ML-r2SCAN and r2SCAN+rVV10 predicts that monoclinic KYS2 (space group C2/c, #15) has a high-frequency relative permittivity of 4.5.

ML-DFT-HSE06 predicts that orthorhombic ZnP2 (space group Pna21, #33) has a high-frequency relative permittivity of 8.

ML-DFT-r2SCAN gives Mn3SnSb3Pt3 (space group P4/nmm) a bulk elastic modulus of 102 GPa.

ML-r2SCAN+rVV10 gives monolayer SnO on 1T-TaS2 an unrelaxed work of separation W_sep of 0.2 J/m2.

ML-r2SCAN with hybrid band edges gives an a-Ta0.9Hf0.1O2.45 gate dielectric on monolayer WS2 (remark: a learned potential made the glass; this method failed a lab check) a conduction-band offset ΔEc (barrier for electrons) of 0.7 eV.

ML-DFT-r2SCAN gives the interchange of one Rh atom and one Ta atom in cubic Ta3Rh3C (space group Fd-3m, #227) (charge: 0) an energy cost of swapping two nearby atoms of 1.3 eV.

ML-DFT-r2SCAN predicts that HfIr3Pd4 (space group P63/m) has a predicted energy gap of 0.0 eV.

ML-DFT-r2SCAN predicts that monoclinic ordered GaSe0.4S0.6 (space group C2/c, #15) (at T = 300 K) has a κ_lat without phonon-isotope scattering of 8 W/(m·K).

ML-r2SCAN+rVV10 predicts that (MgO)0.663(SiO2)0.316(Li2O)0.02 glass (remark: a learned potential made the glass) has a per-atom formation energy of -3.0 eV per atom.

ML-r2SCAN+rVV10 gives amorphous Al49Si44Zr7 oxide (remark: a learned potential made the glass) a gravimetric density of 2.9 g/cm3.

ML-DFT-r2SCAN gives Mg2Al6Zn2SO12 (space group P-1) a mean κ_lat at 300 K with no phonon–isotope scattering (r2SCAN phonon BTE) of 20 W/(m·K).

ML-DFT-r2SCAN gives triclinic C6H10 (space group P-1, #2) (remark: without LO-TO splitting) a highest optical phonon frequency at Γ of 3339 cm^-1.